# Machine-learning estimates for materials that may not exist (not calculations)

Sc2Mg3 [No. 166] / ML-r2SCAN meta-GGA / ε″ (interband, 1 eV): 51.1
BaLa3Zn16Ag4 [No. 216] / ML-r2SCAN meta-GGA / ε″ (interband, 1 eV): 53.6
ScPt4Au [No. 216] / ML-r2SCAN meta-GGA / ε″ (interband, 1 eV): 40.5
BaAgTa10 [No. 47] / ML-r2SCAN meta-GGA / ε″ (interband, 1 eV): 38.0
Zr4Ti2Nb3Ge3 [No. 65] / ML-r2SCAN meta-GGA / ε″ (interband, 1 eV): 40.4
RhSi5Zn6 [No. 65] / ML-r2SCAN meta-GGA / ε″ (interband, 1 eV): 31.5
Ni2IrPt2 [No. 107] / ML-r2SCAN meta-GGA / ε″ (interband, 1 eV): 76
MoNbSn3 [No. 194] / ML-r2SCAN meta-GGA / ε″ (interband, 1 eV): 27.1
Ir4ZnSn6 [No. 121] / ML-r2SCAN meta-GGA / ε″ (interband, 1 eV): 16.5
Zr3Nb3Co4Pd6 [No. 65] / ML-r2SCAN meta-GGA / ε″ (interband, 1 eV): 36.8
Ge4AsS3 [No. 139] / ML-r²SCAN+rVV10 / ε″ (interband, 1 eV): 18.2
Sc2PdAuGa4 [Amm2] / ML-r2SCAN meta-GGA / ε″ (interband, 1 eV): 30.7
Ti2TaC3 [C2/c] / ML-r2SCAN meta-GGA / ε″ (interband, 1 eV): 8.6
YScRu2 [Fm-3m] / ML-r2SCAN meta-GGA / ε″ (interband, 1 eV): 7.8
Ba2Cu3ZnSb4 [No. 115] / ML-r2SCAN meta-GGA / ε″ (interband, 1 eV): 7.2
BaCuAl2 [No. 63] / ML-r2SCAN meta-GGA / ε″ (interband, 1 eV): 20.8
MgAg2Ga3 [No. 12] / ML-r2SCAN meta-GGA / ε″ (interband, 1 eV): 62
Fe2SY3Sn4 [No. 115] / ML-r2SCAN meta-GGA / ε″ (interband, 1 eV): 25.1
HfPdGaAl [F-43m] / ML-r2SCAN meta-GGA / ε″ (interband, 1 eV): 33.1
RhPt6Ga [No. 123] / ML-r2SCAN meta-GGA / ε″ (interband, 1 eV): 52.1
CuBi2TeO8 [P-31c] / ML-r²SCAN+U / ε″ (interband, 1 eV): 6.8
BaNaCu7S7 [No. 166] / ML-r2SCAN meta-GGA / ε″ (interband, 1 eV): 4.79
Cr4SbOSe2 [No. 74] / ML-r²SCAN+rVV10 / ε″ (interband, 1 eV): 14.9
YSc3In4 [No. 166] / ML-r2SCAN meta-GGA / ε″ (interband, 1 eV): 32.8